Machine-learning estimates, not calculations

{"compound": "cubic BAs", "system": "O substituting for As paired with an O atom at an interstitial site", "method": "ML-HSE06", "pair binding energy at total charge 0 [eV]": 1.24}
{"compound": "silicon", "system": "1NN complex of one Ag atom in place of a host Si atom with the Mn interstitial", "method": "ML-predicted HSE06", "stabilization energy of the pair in Ag_Si(-1) + Mn_i(0) → Ag_Si–Mn_i(-1) [eV]": 1.85}
{"compound": "α-quartz SiO2", "system": "F on O's site next to interstitial C", "method": "ML-HSE06", "binding energy (positive if they attract) (Fermi level at mid-gap) [eV]": 1.94}
{"compound": "4H-SiC", "system": "O on C's site next to Sc on Si's site", "method": "ML-HSE06", "energy gain upon O_C(+2) + Sc_Si(-1) → O_C–Sc_Si(+1) [eV]": 2.41}
{"compound": "β-Si3N4", "system": "substitutional Sn on the Si sublattice beside substitutional Sn on the Si sublattice", "method": "estimated HSE06", "equilibrium binding energy at the conduction band's bottom [eV]": -1.24}
{"compound": "tetragonal SrTiO3", "space_group": "I4/mcm", "system": "K at a site normally held by Ti and Sn substituting for Ti on neighbouring sites", "method": "ML-estimated HSE06", "defect-pair binding energy for K_Ti(-3) + Sn_Ti(0) → K_Ti–Sn_Ti(-3) [eV]": -0.13}
{"compound": "β-Ga2O3", "system": "As_O-Ga_i complex", "method": "ML-HSE06", "Fermi-level-dependent binding energy at mid-gap [eV]": 1.2}
{"compound": "BN", "space_group": "F-43m", "system": "first-neighbour pair formed by substitutional Mg on the B site and the N monovacancy", "method": "ML-HSE06", "binding energy (positive if they attract) (Mg_B(-1) + v_N(+1) → Mg_B–v_N(0)) [eV]": 3.03}
{"compound": "C-type Y2O3", "system": "Zn_Y substitution beside a Cl atom occupying an O site", "method": "surrogate HSE06", "energy released by the reaction Cl_O(+1) + Zn_Y(+1) → Cl_O–Zn_Y(+2) [eV]": 1.33}
{"compound": "cassiterite (SnO2)", "system": "1NN complex of the Li_i defect with Mg on the Sn sublattice", "method": "ML-estimated HSE06", "binding energy (positive if they attract) (Fermi level at the conduction band's bottom) [eV]": 1.38}
{"compound": "germanium", "system": "interstitial Ni with a single S atom replacing Ge as its nearest neighbour", "method": "ML-predicted HSE06", "pair binding energy at total charge +1 [eV]": 0.26}
{"compound": "InGaZnO4", "space_group": "P2/m", "system": "substitutional W on the In sublattice beside a B atom occupying a Ga site, an ordered alloy", "method": "estimated HSE06", "binding energy for all-neutral constituents [eV]": 0.08}
{"compound": "wurtzite ZnO", "system": "C_Zn-In_Zn pair", "method": "ML-HSE06", "binding energy (positive if they attract) (C_Zn(0) + In_Zn(+1) → C_Zn–In_Zn(+1)) [eV]": 0.49}
{"compound": "α-Al2O3", "system": "one Zn atom in place of a host Al atom and the Na interstitial on neighbouring sites", "method": "surrogate HSE06", "binding energy (positive if they attract) (between neutral defects) [eV]": 7.7}
{"compound": "hexagonal La2O3", "system": "P_La substitution paired with a nitrogen interstitial", "method": "surrogate HSE06", "binding energy of the complex formed via P_La(+2) + N_i(+3) → P_La–N_i(+5) [eV]": 0.78}
{"compound": "wurtzite AlN", "system": "complex of Sn in place of one Al atom and a Cr atom at an interstitial site", "method": "estimated HSE06", "binding energy (positive if they attract) (Fermi level at the valence band's top) [eV]": -1.73}
{"compound": "Hf0.5Zr0.5O2 in hafnia's polar orthorhombic form, with Hf and Zr in alternate (001) planes", "system": "complex of K in place of one Zr atom and a Lu atom occupying a Hf site", "method": "ML-predicted HSE06", "energy released by the reaction K_Zr(-3) + Lu_Hf(-1) → K_Zr–Lu_Hf(-4) [eV]": -0.36}
{"compound": "monoclinic HfO2", "system": "Li_Hf-N_i complex", "method": "ML-estimated HSE06", "energy gain upon Li_Hf(-3) + N_i(-3) → Li_Hf–N_i(-6) [eV]": -1.32}
{"compound": "zinc-blende GaSb", "system": "nearest-neighbour configuration of the K_i defect and Li occupying one Ga site", "method": "estimated HSE06", "pair binding energy (Li_Ga(-2) + K_i(+1) → Li_Ga–K_i(-1)) [eV]": 0.64}
{"compound": "zinc-blende GaAs", "space_group": "F-43m", "system": "Al substituting for Ga adjacent to Re on the Ga sublattice", "method": "ML-predicted HSE06", "pair binding energy (Al_Ga(0) + Re_Ga(+1) → Al_Ga–Re_Ga(+1)) [eV]": 0.03}
{"compound": "rock-salt MgO", "system": "Cd on Mg's site next to interstitial Fe", "method": "ML-predicted HSE06", "stabilization energy of the pair in Cd_Mg(0) + Fe_i(+1) → Cd_Mg–Fe_i(+1) [eV]": 0.18}
{"compound": "rhombohedral LaAlO3", "system": "Ga_La-H_i complex", "method": "ML-estimated HSE06", "binding energy (positive if they attract) (between neutral defects) [eV]": 1.64}
{"compound": "orthorhombic Si2N2O", "system": "Be_Si-La_Si complex", "method": "ML-estimated HSE06", "binding energy when E_F lies at mid-gap [eV]": -0.84}
{"compound": "wurtzite GaN", "system": "first-neighbour pair formed by a vacant N site and an empty N lattice site", "method": "ML-estimated HSE06", "equilibrium binding energy at the valence band's top [eV]": -1.73}